Estimates, from a fitted model

ML-estimated Debye temperature [K]
MnS₄V₂ is 355
hexagonal AsOTa (No. 194) is 336
Ag₃La₃Na₄S₂Se₆ is 217
Mo₀.₀₅Zn₀.₉₅ is 323
Rh₂SZr₄ is 219
FMo2 is 335
SiPrCo is 304
BrCd is 138